A fitted model's guesses for real and hypothetical materials.

## Mg2Hf2Se4IBr3 (P-3m1)
ML-r2SCAN+rVV10 results
bulk modulus B_0: 27.1 GPa